Predictions of a model fitted to DFT for real and hypothetical materials (not calculations).

| Formula | Space group | Case | Theory | E_f [eV] |
|---|---|---|---|---|
| KTbP2O7·2H2O | P21/c | neutral O-site vacancy (V_O), oxygen-rich environment | ML-r2SCAN meta-GGA | 3.89 |
| Os2HfSn | Fm-3m | neutral Hf vacancy, Hf-rich | ML-r2SCAN meta-GGA | 4.21 |
| MgSb4O8 | P1 | neutral O vacancy, O-rich | ML-r2SCAN meta-GGA | 2.62 |
| ferroferric oxide | Imma | neutral O-site vacancy (V_O), oxygen-rich environment | ML-r2SCAN meta-GGA | 3.90 |
| Ba1 Nb1 O8 W2 | C2/m | neutral O-site vacancy (V_O), oxygen-rich environment | ML-r2SCAN meta-GGA | 5.22 |
| Ce3 Ge6 N11 | P4bm | neutral N-site vacancy (V_N), nitrogen-rich environment | ML-r2SCAN meta-GGA | 1.76 |
| barium yttrium oxide | Pnma | neutral O-site vacancy (V_O), oxygen-rich environment | ML-r2SCAN+rVV10 | 7.05 |
| Bi2FeO5 | Cmc21 | neutral O vacancy, O-rich | ML-r2SCAN meta-GGA | 0.98 |
| Sc15Os5C19 | Cm | neutral C vacancy, C-rich | ML-r2SCAN meta-GGA | 0.33 |
| Cu3 Pd4 V2 | P-3m1 | neutral vanadium-site vacancy (v_V), vanadium-rich environment | ML-r2SCAN meta-GGA | 1.71 |
| N15 Nb6 Ti10 | P4/mmm | neutral N-site vacancy (V_N), nitrogen-rich environment | ML-r2SCAN meta-GGA | 0.52 |
| LaIrPdSn2 | P21/m | neutral Pd vacancy, Pd-rich | ML-r2SCAN meta-GGA | 1.32 |